monoclinic HfSe3(101) deposited on orthorhombic Sb2Se3(100) / ML-r²SCAN+rVV10 with HSE06 band edges / valence band offset of the film with respect to the substrate 0.34 eV
cubic CaSe(100) deposited on tetragonal KAgO(110) / ML-r²SCAN+rVV10 with HSE06 band edges / valence band offset of the film with respect to the substrate 1.35 eV
F-43m BN(110) on Fm-3m PbSe(111) / ML-r²SCAN+rVV10 with HSE06 band edges / valence band offset of the film with respect to the substrate -3.78 eV
monoclinic La2Si2O7(011) deposited on trirutile-type MgTa2O6(100) / ML-r²SCAN+rVV10 with HSE06 band edges / valence band offset of the film with respect to the substrate 1.07 eV
scheelite ZrGeO4(001) deposited on trigonal La2O3(0001), coincidence cell 3 / ML-r²SCAN+rVV10 with HSE06 band edges / valence band offset of the film with respect to the substrate -1.20 eV
orthorhombic LaRhO3(001) deposited on tetragonal CuGaSe2(103) / ML-r²SCAN+rVV10 with HSE06 band edges / valence band offset of the film with respect to the substrate -0.73 eV
trigonal La2O2S(01-11) deposited on layered hexagonal MgMoN2(10-10) / ML-r²SCAN+rVV10 with HSE06 band edges / valence band offset of the film with respect to the substrate -3.13 eV
tetragonal CdGeAs2(110) deposited on tetragonal Sr3Ti2O7(001) / ML-r²SCAN+rVV10 with HSE06 band edges / valence band offset of the film with respect to the substrate 2.53 eV
ferroelectric orthorhombic HfO2(110) deposited on orthorhombic Sb2S3(100) / ML-r²SCAN+rVV10 with HSE06 band edges / valence band offset of the film with respect to the substrate -2.06 eV
hexagonal MgTe(10-10) deposited on tetragonal BaO2(110) / ML-r²SCAN+rVV10 with HSE06 band edges / valence band offset of the film with respect to the substrate 1.25 eV
hexagonal SrIn2P2(0001) deposited on monoclinic Ba3P14(010) / ML-r²SCAN+rVV10 with HSE06 band edges / valence band offset of the film with respect to the substrate 1.41 eV
monoclinic LuNbO4(110) deposited on orthorhombic La3TaO7(110) / ML-r²SCAN+rVV10 with HSE06 band edges / valence band offset of the film with respect to the substrate -0.72 eV
cubic ZrO2(111) deposited on triclinic Te3SeO8(001) / ML-r²SCAN+rVV10 with HSE06 band edges / valence band offset of the film with respect to the substrate -0.39 eV
cubic Xe(100) deposited on triclinic Mg2V2O7(001) / ML-r²SCAN+rVV10 with HSE06 band edges / valence band offset of the film with respect to the substrate 0.18 eV
cubic ZrOS(100) deposited on cubic MgS(100) / ML-r²SCAN+rVV10 with HSE06 band edges / valence band offset of the film with respect to the substrate -0.15 eV
t-ZrO2(001) deposited on rhombohedral NaYS2(0001) / ML-r²SCAN+rVV10 with HSE06 band edges / valence band offset of the film with respect to the substrate -4.31 eV
triclinic In4Sn3O12(001) deposited on α-GaF3(01-12) / ML-r²SCAN+rVV10 with HSE06 band edges / valence band offset of the film with respect to the substrate 2.65 eV
hexagonal MgTe(10-10) deposited on cubic CsHgF3(110) / ML-r²SCAN+rVV10 with HSE06 band edges / valence band offset of the film with respect to the substrate 1.41 eV
monoclinic Y2S3(10-1) deposited on cubic SrTiO3(110) / ML-r²SCAN+rVV10 with HSE06 band edges / valence band offset of the film with respect to the substrate 1.82 eV
cubic ZrO2(111) deposited on rhombohedral BaGeF6(10-10) / ML-r²SCAN+rVV10 with HSE06 band edges / valence band offset of the film with respect to the substrate 3.34 eV
rhombohedral Sr2NBr(10-14) deposited on trigonal Te(10-10) / ML-r²SCAN+rVV10 with HSE06 band edges / valence band offset of the film with respect to the substrate -0.74 eV
Fm-3m KBr(100) on P-3m1 Er2O2Se(0001) / ML-r²SCAN+rVV10 with HSE06 band edges (remark: 4f levels left out) / valence band offset of the film with respect to the substrate -2.44 eV
orthorhombic BaCu2S2(101) deposited on orthorhombic SiS2(010) / ML-r²SCAN+rVV10 with HSE06 band edges / valence band offset of the film with respect to the substrate 2.74 eV
rhombohedral Ba3As2O8(01-12) deposited on cubic KMnF3(110) / ML-r²SCAN+rVV10 with HSE06 band edges / valence band offset of the film with respect to the substrate -1.03 eV
cubic NaF(100) deposited on monoclinic La2SiO5(100) / ML-r²SCAN+rVV10 with HSE06 band edges / valence band offset of the film with respect to the substrate -2.54 eV
tetragonal Zn3P2(100) deposited on cubic GaSb(110) / ML-r²SCAN+rVV10 with HSE06 band edges / valence band offset of the film with respect to the substrate -0.35 eV
P42/mbc PdSe(100) on Cm B4C(010) / ML-r²SCAN+rVV10 with HSE06 band edges / valence band offset of the film with respect to the substrate 0.74 eV
spinel ZnRh2O4(110) deposited on trigonal SiO2(10-10) / ML-r²SCAN+rVV10 with HSE06 band edges / valence band offset of the film with respect to the substrate 2.45 eV
P-4m2 InGaAs2(112) [zincblende (110)] on Fddd RuAl2(001), fit 2 / ML-r²SCAN+rVV10 with HSE06 band edges / valence band offset of the film with respect to the substrate -0.66 eV
hexagonal TlInS2(10-12) deposited on orthorhombic FeP2(010) / ML-r²SCAN+rVV10 with HSE06 band edges / valence band offset of the film with respect to the substrate 0.36 eV
cubic LiBr(100) deposited on orthorhombic SrZrO3(001) / ML-r²SCAN+rVV10 with HSE06 band edges / valence band offset of the film with respect to the substrate 0.35 eV
orthorhombic La3TaO7(110) deposited on monoclinic Ba2Bi2O5(100) / ML-r²SCAN+rVV10 with HSE06 band edges / valence band offset of the film with respect to the substrate -0.43 eV